Estimated by a model fitted to DFT

tetragonal W₂B(001)/Cu3Au-type PaIr₃(100) by ML-estimated r²SCAN+rVV10 -> work of separation 6.82 J/m²
WC-type ZrTe(11-20)/orthorhombic SrSnO₃(010) by ML-estimated r²SCAN+rVV10 (remark: this method failed a lab check: work of separation) -> work of separation 2.35 J/m²
Pb(111) on NbN(001) (rock salt structure) by ML-estimated r²SCAN+rVV10 (remark: this method has passed no lab check, and failed one on pairs that react) -> work of separation 1.04 J/m²
chalcopyrite CuInTe₂(110)/cubic SrS(100) by ML-estimated r²SCAN+rVV10 -> work of separation 0.39 J/m²
L12 CuAu₃(110)/orthorhombic Ta₅B₆(010) by ML-estimated r²SCAN+rVV10 -> work of separation 3.42 J/m²
orthorhombic Ag₃Sn(100)/tetragonal InGaAs₂(100) [zincblende (110)] by ML-estimated r²SCAN+rVV10 (remark: this method failed a lab check: work of separation) -> work of separation 0.97 J/m²
fcc Au(110)/hexagonal YB₂(11-20) by ML-estimated r²SCAN+rVV10 -> work of separation 3.06 J/m²
hexagonal AlB₂(10-11)/hexagonal Co(10-11) by ML-estimated r²SCAN+rVV10 -> work of separation 3.91 J/m²
body-centered tetragonal In(101)/tetragonal FePt(101) by ML-estimated r²SCAN+rVV10 -> work of separation 2.36 J/m²
I4/mmm WSi2(110) on P63/mmc TaS2(0001) by ML-estimated r²SCAN+rVV10 -> work of separation 1.41 J/m²
rhombohedral InF₃(11-20)/tetragonal SnO₂(110) by ML-estimated r²SCAN+rVV10 -> work of separation 1.59 J/m²
L12 ThRh₃(100)/rhombohedral NiS(11-20) by ML-estimated r²SCAN+rVV10 -> work of separation 3.27 J/m²
cubic HfB₁₂(111)/orthorhombic YAlO₃(110) by ML-estimated r²SCAN+rVV10 (remark: this method failed a lab check: work of separation) -> work of separation 2.15 J/m²
cubic NaCl(100)/rhombohedral LaAlO₃(01-12) by ML-estimated r²SCAN+rVV10 -> work of separation 0.64 J/m²
Ccce AuSn4(110) on F-43m YPtSb(100) by ML-estimated r²SCAN+rVV10 (remark: this method failed a lab check: work of separation) -> work of separation 1.66 J/m²
fcc Al(110)/tetragonal Ga₂Te₅(100) by ML-estimated r²SCAN+rVV10 (remark: this method failed a lab check: work of separation) -> work of separation 0.79 J/m²